Rough figures, taken from calculations and perturbed at random

compound	symmetry	system	functional	remark	result
β-Ga2O3	-	single Fe atom replacing Ga paired with Si occupying one Ga site at nearest-neighbour distance	approximate HSE06	-	(+2/+1) level measured from the valence band maximum 0.98 eV
monoclinic HfO2	-	W on the Hf site beside Ca in place of one Hf atom	approximate HSE06	the host may rearrange around Ca_Hf–W_Hf(+2)	location of ε(+2/0) above the valence band edge 1.17 eV
wurtzite BeO	P63mc	B on Be's site next to F on O's site	approximate HSE06	B_Be–F_O can rearrange into a lower defect	E(-1/-2) − E_VBM 8.08 eV
diamond	-	S-on-C substitution and a single S atom replacing C on neighbouring sites	approximate HSE06	-	(-1/-2) level measured from the valence band maximum 5.02 eV
cubic Y2O3	-	O interstitial beside an O atom at an interstitial site	approximate HSE06	-	transition level above valence band (+2/+1) 0.36 eV
4H-SiC	P63mc	C_Si substitutional defect immediately neighbouring interstitial N	approximate HSE06	C_Si–N_i(+1) can rearrange into a lower defect; the host may rearrange around C_Si–N_i(+1); C_Si–N_i(0) can rearrange into a lower defect; C_Si–N_i can rearrange into a lower defect	transition level above valence band (+1/0) 1.6 eV
bixbyite In2O3	-	C_O-Mo_In complex	approximate HSE06	a level of C_O–Mo_In may be missing; at or just beyond a band edge in HSE06	location of ε(+1/0) above the valence band edge 2.46 eV
h-BN	P63/mmc	one H atom in an interstitial position as a nearest neighbour of substitutional O on the N site	approximate HSE06	-	ε(+1/0) above the valence band maximum 0.44 eV
wurtzite AlN	P63mc	Ge on Al's site next to Zr on Al's site	approximate HSE06	-	transition level above valence band (+2/0) 3.63 eV
sapphire (Al2O3)	-	Mg on Al's site	approximate HSE06	-	location of ε(0/-1) above the valence band edge 1.04 eV
hexagonal La2O3	-	Si_La substitutional defect directly beside the La monovacancy	approximate HSE06	the host may rearrange around Si_La–v_La(-4); Si_La–v_La(-4) may not be converged; Si_La–v_La can rearrange into a lower defect	transition level above valence band (-2/-4) 5.18 eV
cubic BAs	F-43m	nearest-neighbor pair of a vacancy on the B site and a missing As atom	approximate HSE06	v_As–v_B(-1) can rearrange into a lower defect; v_As–v_B(-2) can rearrange into a lower defect; v_As–v_B can rearrange into a lower defect	ε(-1/-2) above the valence band maximum 0.99 eV